# Properties predicted by machine learning (not calculations)

Calculations on the Y-Ir-In compound YIrIn (R3c) with ML-DFT (r2SCAN) yield an interband ε2 (1.25 eV) of 24.8.